formula  symmetry  system  method  remark  result
TiRe/AlN (10-10) contact  -  -  ML-r2SCAN  -  interface energy 2.29 J/m²
HgSr2Te3 (100)  No. 44  -  ML-r2SCAN+rVV10  -  surface energy 0.42 J/m²
La2NiP (31-1)  No. 12  -  ML-r2SCAN+rVV10  -  work function 2.83 eV
CsNa2TlF6  No. 146  -  ML-r2SCAN  -  mean electron mass 0.93 electron masses
Cs3KEr4S8  No. 1  V_S defect  ML-DD-RSH-CAM  further charges may be stable; 4f levels left out  transition level above valence band (+1/0) 3.41 eV
Al0.6875Ga0.3125As0.1875P0.8125/GaAs0.5P0.5 on Zn0.8125Cd0.1875S(110)  -  -  ML-HSE06+SOC  this method failed a lab check  electron barrier from the first layer into the second 0.40 eV
glassy Ga–Ge–As–S (11 at.% Ga, 5 at.% Ge, 21 at.% As and 63 at.% S)  -  -  ML-HSE06  a learned potential made the glass  predicted gap without tail states 2.57 eV
P-42m AgIn5Se8(001) on I-42m Cu2ZnGeSe4(001)  -  -  ML-r2SCAN+rVV10  this method failed a lab check  work of separation 0.72 J/m²
Mn2Hf3S8  C2/m  (110) surface  ML-RPBE  -  adsorption energy of C by RPBE 4.05 eV
Ag3MnCl6  P212121  -  ML-r2SCAN+U  -  energy of formation -0.89 eV per atom
BeB2C2  No. 64  C_i defect, at the allowed chemical potentials that minimize its formation energy  ML-r2SCAN with HSE06 band edges  further charges may be stable  formation energy with Fermi level in mid gap 3.83 eV
Ga (010)–MgGa2O4 (001) interface  -  -  ML-r2SCAN+rVV10 with HSE06 band edges  -  electron barrier 1.66 eV
LaBr3 (10-10) (P63/m)/Si (100) (Fd-3m) interface, coincidence cell 3  -  -  ML-r2SCAN+rVV10 with HSE06 band edges  -  valence offset (film less substrate) -2.51 eV
yttrium orthoaluminate (YAlO3)  No. 167  neutral V_O defect, oxygen-rich environment  ML-r2SCAN  -  defect formation energy 6.99 eV
interface of Ge0.40625Si0.59375 with InP0.8125As0.1875 grown on Ge(001)  -  -  ML-HSE06+SOC  this method failed a lab check  hole barrier from the first layer into the second 0.28 eV
Zr5In8AgPd2Au8  No. 19  -  ML-r2SCAN  -  bulk modulus 117 GPa